Estimated by a model fitted to DFT

Q: What does ML-predicted HSE06 give for the N interstitial adjacent to one Li atom in place of a host Al atom in 2H-AlN?
A: The defect-pair binding energy for Li_Al(0) + N_i(+2) → Li_Al–N_i(+2) is 3.26 eV.

Task: estimate the surrogate HSE06 result for the C_i defect paired with interstitial Cu at nearest-neighbour distance in diamond.
Answer: complex binding energy with E_F at mid-gap 2.99 eV

Task: estimate the ML-predicted HSE06 result for interstitial C next to interstitial Cu in zinc-blende ZnS [F-43m] (remark: shallow levels aren't counted).
Answer: +3/+2 charge-state transition energy above the VBM 0.27 eV

Task: estimate the ML-predicted HSE06 result for an extra Li atom between lattice sites paired with the Zr-on-B substitution at nearest-neighbour distance in zinc-blende BN (remark: shallow levels aren't counted).
Answer: energy of the +1/0 transition above the valence band top 3.95 eV

Q: What does ML-predicted HSE06 give for a complex of Zr substituting for Si and interstitial Fe in α-quartz SiO2?
A: The complex binding energy with E_F at mid-gap is 0.26 eV.

Q: What does ML-predicted HSE06 give for Be on Hf's site next to Sr on Hf's site in monoclinic HfO2 (remark: shallow levels aren't counted)?
A: The -2/-4 level, VBM-referenced is 2.41 eV.

Task: estimate the surrogate HSE06 result for an interstitial Co atom and the Ta_Ge substitutional defect side by side in diamond-cubic Ge (remark: shallow levels aren't counted).
Answer: position of the +2/0 level above the VBM 0.65 eV

Task: estimate the ML-HSE06 result for a complex of lithium on the tin site and antimony on the tin site in litharge-type SnO.
Answer: binding energy of the 0 complex 0.31 eV